Source of all values: a machine-learned model estimating the named method's output, not calculations or measurements. Some random noise has been added.

Based on ML-estimated DFT-r2SCAN, the best-site segregation energy (interface minus semiconductor interior) for substitutional Se on the Si site placed at the osmium (hcp)-on-silicon(111) interface (remark: an idealized interface) is estimated at -1.9 eV.
Within ML-estimated DFT-HSE06, the binding energy (positive if they attract) (between neutral defects) for the vacancy–fluorine complex (Vac_N–F_O) in sinoite (Si2N2O) comes to 3.6 eV.
The ML-estimated DFT-HSE06 value of the E_bind (positive if bound) for neutral pair from neutral constituents for Sb at the Si position neighboring P at the C position in 4H-SiC (P6₃mc) is 0.7 eV.
System: iridium(111) bonded to B-terminated vanadium diboride (0001) with 7.4 atoms/nm² of N in between (remark: this method has passed no lab check, and failed one on pairs that react); functional: ML-estimated r2SCAN+rVV10; relaxed separation work: 1.7 J/m2.
Applied to scandium antimonide on germanium(001) with substitutional Bi at the interface (remark: an idealized interface), ML-estimated DFT-r2SCAN gives the dopant segregation energy as -1.5 eV.
The table lists the ML-estimated DFT-HSE06 binding energy of the complex (neutral pair from neutral constituents, positive means attraction) for a defect pair of germanium replacing zinc and manganese at an interstitial site in cubic zinc sulfide as 1.8 eV.
In ML-estimated DFT-HSE06, the trapping energy (energy released when the neutral cluster binds one more neutral interstitial) associated with an extra Pt atom between lattice sites bound to a vacant site bordered by two N in substitutional positions in Ge is 2.9 eV.
This section concerns molybdenum diboride (10-14) covered first with 7.1 B atoms per square nanometre and then with palladium(111) (remark: this method has passed no lab check, and failed one on pairs that react), whose relaxed film-substrate work of separation in ML-estimated r2SCAN+rVV10 is 2.9 J/m2.
Turning to the CuZn(110)/baddeleyite-structured hafnium oxide (111) stack with 1.0e15 H atoms per square centimetre between the layers (remark: this method failed a lab check: a work of adhesion's change between two substrates), the ML-estimated r2SCAN+rVV10 relaxed work of separation (impurity left on the energetically preferred surface) amounts to 0.9 J/m2.
Estimated work of separation (relaxed separated slabs minus the joined interface, per unit area, with the impurity on its preferred side) for the CuZn(110)/dinickel boride (101) interface with 9.4e14 atoms/cm² of Mg (remark: not checked against measurements) (ML-estimated DFT-r2SCAN): 2.0 J/m2.
System: one H atom in an interstitial position held at the dopant-decorated vacancy Be4V in elemental silicon (remark: all defects neutral); functional: ML-estimated DFT-HSE06; stepwise interstitial binding energy: about 1.48 eV.
Method: ML-estimated DFT-HSE06; property: complex binding energy (neutral defects, positive if bound); structure: the Fe<sub>Ge</sub>-Cr<sub>i</sub> complex in Ge; value: 2.4 eV.
The pairing energy (positive = bound) for neutral defects that ML-estimated DFT-HSE06 assigns to Be on Ga's site next to interstitial Al in wurtzite GaN (P63mc) is 5.2 eV.
We consider the copper(111)/B-terminated zirconium diboride (0001) stack with B at a dose of 6.6e14 cm^-2 between the layers (remark: this method has passed no lab check, and failed one on pairs that react), for which the ML-estimated r2SCAN+rVV10 relaxed interfacial work of separation is about 3.16 J/m2.
Method: ML-estimated r2SCAN+rVV10; property: film-substrate work of separation (including relaxation, with the impurity remaining on the surface where it is more stable); structure: palladium silicide (0001) coated with gold(001), with 8.3 atoms/nm² of C at the boundary (remark: this method has passed no lab check, and failed one on pairs that react); value: 1.3 J/m2.
